{"formula": "interface between Co(0001) and orthorhombic perovskite-structured NaTaO3(010)", "xc": "ML-r²SCAN+rVV10 with HSE06 band edges", "Schottky barrier Φn [eV]": 0.40}
{"formula": "interface between Ni(111) and Ti-ended orthorhombic perovskite-structured CaTiO3(010)", "xc": "ML-r²SCAN+rVV10 with HSE06 band edges", "Schottky barrier Φn [eV]": 0.57}
{"formula": "interface between Os(0001) and SiC(10−10) (4H type)", "xc": "ML-r²SCAN+rVV10 with HSE06 band edges", "Schottky barrier Φn [eV]": 1.83}
{"formula": "interface between Al(001) and Sr-ended orthorhombic perovskite-structured SrHfO3(010)", "xc": "ML-r²SCAN+rVV10 with HSE06 band edges", "Schottky barrier Φn [eV]": 1.44}
{"formula": "interface between Sn(100) and valentinite-structured Sb2O3(100)", "xc": "ML-r²SCAN+rVV10 with HSE06 band edges", "Schottky barrier Φn [eV]": 1.25}
{"formula": "interface between Ir(001) and baryte-structured BaSO4(001)", "xc": "ML-r²SCAN+rVV10 with HSE06 band edges", "Schottky barrier Φn [eV]": 4.63}
{"formula": "interface between Pt(111) and C(111) (diamond type)", "xc": "ML-r²SCAN+rVV10 with HSE06 band edges", "Schottky barrier Φn [eV]": 3.94}
{"formula": "Pd(001) on LiGaO2(100) (β-NaFeO2 structure)", "xc": "ML-r²SCAN+rVV10 with HSE06 band edges", "Schottky barrier Φn [eV]": 2.24}
{"formula": "Cr(110) on Bi2O3(−101) (bismite structure)", "xc": "ML-r²SCAN+rVV10 with HSE06 band edges", "Schottky barrier Φn [eV]": 1.06}
{"formula": "interface between Na(110) and TiO2(101) (anatase type)", "xc": "ML-r²SCAN+rVV10 with HSE06 band edges", "Schottky barrier Φn [eV]": -0.08}
{"formula": "interface between Cu(111) and fluorite-structured CeO2(110)", "xc": "ML-r²SCAN+rVV10 with HSE06 band edges", "Schottky barrier Φn [eV]": 0.94}
{"formula": "interface between Ga(010) and rhombohedral perovskite-structured LaAlO3(10−14)", "xc": "ML-r²SCAN+rVV10 with HSE06 band edges", "Schottky barrier Φn [eV]": 1.44}
{"formula": "interface between Al3Sc(111) and GeO2(100) (rutile type)", "xc": "ML-r²SCAN+rVV10 with HSE06 band edges", "Schottky barrier Φn [eV]": -0.06}
{"formula": "interface between Cu3Au(111) and rock salt-structured KCl(110)", "xc": "ML-r²SCAN+rVV10 with HSE06 band edges", "Schottky barrier Φn [eV]": 2.91}
{"formula": "interface between Sb(0001) and TiO2-ended cubic perovskite-structured SrTiO3(001)", "xc": "ML-r²SCAN+rVV10 with HSE06 band edges", "Schottky barrier Φn [eV]": 1.06}
{"formula": "interface between Ta(110) and rock salt-structured SrO(001)", "xc": "ML-r²SCAN+rVV10 with HSE06 band edges", "Schottky barrier Φn [eV]": 0.60}
{"formula": "interface between Fe(110) and fluorite-structured PbF2(111)", "xc": "ML-r²SCAN+rVV10 with HSE06 band edges", "Schottky barrier Φn [eV]": 2.25}
{"formula": "interface between NiAl(110) and In2O3(110) (bixbyite type)", "xc": "ML-r²SCAN+rVV10 with HSE06 band edges", "Schottky barrier Φn [eV]": -0.34}
{"formula": "interface between Cd(0001) and X1 oxyorthosilicate-structured La2SiO5(100)", "xc": "ML-r²SCAN+rVV10 with HSE06 band edges", "Schottky barrier Φn [eV]": 2.55}
{"formula": "interface between Pb(111) and β-YF3-structured YF3(001)", "xc": "ML-r²SCAN+rVV10 with HSE06 band edges", "Schottky barrier Φn [eV]": 4.16}
{"formula": "Pd(001) on ThO2(111) (fluorite structure)", "xc": "ML-r²SCAN+rVV10 with HSE06 band edges", "Schottky barrier Φn [eV]": 3.06}
{"formula": "interface between Rh(001) and olivine-structured BeAl2O4(100)", "xc": "ML-r²SCAN+rVV10 with HSE06 band edges", "Schottky barrier Φn [eV]": 5.41}
{"formula": "interface between Cu(001) and orthorhombic perovskite-structured CaTiO3(100)", "xc": "ML-r²SCAN+rVV10 with HSE06 band edges", "Schottky barrier Φn [eV]": 0.18}
{"formula": "interface between RuAl(110) and baryte-structured BaSO4(001)", "xc": "ML-r²SCAN+rVV10 with HSE06 band edges", "Schottky barrier Φn [eV]": 3.86}